Values estimated by a neural network.

ML-r2SCAN+rVV10 predicts that Ba2Bi3In3MnSe4 [P2/m] has a plasma frequency of 2.30 eV.
ML-r2SCAN gives NiMnSi2As4 [I-4] a plasma frequency of 2.34 eV.
ML-r2SCAN gives Zr4V2Si3C3 [C2/c] a plasma frequency of 2.80 eV.
ML-r2SCAN gives Hf3Zr3Mn2Zn2Fe11 [P3] a plasma frequency of 2.09 eV.
ML-r2SCAN predicts that LaYMg16Zr6 [P2/m] has a plasma frequency of 2.28 eV.
ML-r2SCAN+rVV10 gives Sr2SbAs [Cm] a plasma frequency of 0.49 eV.
ML-r2SCAN, from the Fermi surface predicts that Ni3Au2H [Imm2] has a mean plasma frequency of 4.59 eV.
ML-r2SCAN+rVV10 gives As3La6P2Se [C2/m] a plasma frequency of 2.84 eV.
ML-r2SCAN predicts that Y6ScZn11Cu4 [Cmm2] has a plasma frequency of 3.23 eV.
ML-r2SCAN gives Ir4ZnZr [P4/mmm] a plasma frequency of 4.99 eV.
ML-r2SCAN+rVV10 predicts that CaLaN [I4/mmm] has a plasma frequency of 2.82 eV.
ML-r2SCAN predicts that Ir3Mg2NiSi4 [P-4m2] has a plasma frequency of 4.07 eV.
ML-r2SCAN gives CaN5NbV2 [Cmcm] a plasma frequency of 2.18 eV.
ML-r2SCAN gives Co4Ga3Zn [R-3m] a plasma frequency of 3.88 eV.
ML-r2SCAN predicts that Mg2FeCu [Imm2] has a plasma frequency of 4.22 eV.
ML-r2SCAN gives Ge2MgSr [P-4m2] a plasma frequency of 3.35 eV.
ML-r2SCAN predicts that AlMg4 [I4/m] has a plasma frequency of 7.67 eV.
ML-r2SCAN+rVV10 predicts that SrCa3N [P21/c] has a plasma frequency of 1.98 eV.
ML-r2SCAN predicts that Au11CaMn [C2/m] has a plasma frequency of 4.66 eV.
ML-r2SCAN gives PdCo2Ga2 [R-3m] a plasma frequency of 5.04 eV.
ML-r2SCAN predicts that HfRuSc6 [I4/mmm] has a plasma frequency of 2.17 eV.
ML-r2SCAN gives Lu4NTe3 [Cmmm] a plasma frequency of 2.75 eV.
ML-r2SCAN gives Al2Ca2In4Sr [Cm] a plasma frequency of 3.11 eV.
ML-r2SCAN predicts that N3ScVY [P3m1] has a plasma frequency of 1.31 eV.